largely disordered AlMg/amorphous Al2O3 | ML-DFT-r2SCAN (remark: a learned potential made the glass; this method failed a lab check) | effective metal work function: 3.4 eV
a-Zr–P–O (22.9 at.% Zr, 8.9 at.% P and 68.2 at.% O) | ML-r2SCAN with HSE06's shift (remark: a learned potential made the glass; this method failed a lab check) | predicted Tauc gap: 5.3 eV
InxGa1−xAs (x = 0.4375)–In0.6875Ga0.3125As0.1875P0.8125 heterointerface on a (001) InAs0.625P0.375 substrate | ML-HSE06 + SOC (remark: this method failed a lab check) | conduction band step from the first layer to the second layer: 0.3 eV
amorphous Sn81Hf19 oxide | ML-r2SCAN+rVV10 (remark: a learned potential made the glass) | energy of formation ΔEf: -2.1 eV per atom
a-Y–Hf–Ti–O (33.9 at.% Y, 3.5 at.% Hf, 1.6 at.% Ti and 61 at.% O) | ML-r2SCAN+rVV10 (remark: a learned potential made the glass) | density: 5.5 g cm⁻³
intermetallic PrPdIn [Pnma], (121) surface | ML-RPBE | adsorption energy of atomic oxygen at the GGA-RPBE level: -1.4 eV
TiN(100) on Si(111) | ML-r2SCAN+rVV10 with HSE06 band edges (remark: this method failed a lab check) | n-type SBH: 0.7 eV
intermetallic YGa13FeCo [Fm-3m] | ML-r2SCAN, quasi-harmonic to first order | mean linear thermal expansion coefficient at room temperature from r2SCAN: 17 10⁻⁶/K
a-GeAsSbSe (atomic ratio Ge:As:Sb:Se = 27:32:7:34) | ML-r2SCAN with HSE06's shift (remark: a learned potential made the glass; this method failed a lab check) | predicted Tauc gap: 0.9 eV
Ba4Th3TiSe12 [Cmcm] | ML-DFT-r2SCAN | formation energy per atom: -2.1 eV per atom
intermetallic YRuAl [Pbcm], (112) surface | ML-DFT-r2SCAN | r²SCAN ΔE_ads(H): -0.9 eV
a-SiO2/(Mg,V)Ox/a-HfO2 (interlayer with Mg:V = 50:50 and 3.6×10¹⁴ cations cm⁻²) | ML-DFT-r2SCAN (remark: a learned potential made the glass; this method failed a lab check; the HfO2 is largely crystalline) | shift in threshold voltage: -0.20 V
Ta3TlN2O5 [C2/m] | ML-r2SCAN+rVV10 | formation energy per atom: -2.3 eV per atom
Si2Se3S [Cm], Al on Si's site | ML-r2SCAN+rVV10 with HSE06 band edges (remark: further charges may be stable) | acceptor ionization energy (0/-): 0.9 eV
Li2AgSb(100) covered by Ta3I7(001), lattice match 3 | ML-r2SCAN+rVV10 with HSE06 band edges | valence band step from the substrate to the film: -1.4 eV
LuY2Al3O9 (lutetium yttrium aluminum oxide) [P63cm], temperature: 300 | ML-DFT-r2SCAN | isotopically pure average lattice thermal conductivity at room temperature (r2SCAN, BTE): 10 W/(m·K)